Estimates, from a fitted model

# ML-estimated Youngs modulus [GPa]; ML-estimated enthalpy of formation from the elements [eV/atom]; ML-estimated thermal conductivity [W/(m K)]; ML-estimated atomic volume [Å³]; ML-estimated linear thermal expansion coefficient [10⁻⁶/K]
Ta0.59Ti0.41C, 536 -0.90 40.3 10.69 7.1
Al0.8Co6.32W0.8096Zr0.0704 (#221), 248 -0.10 20.0 11.65 11
Nb0.96Zr0.04B1.97, 534 -0.77 88 9.05 7.3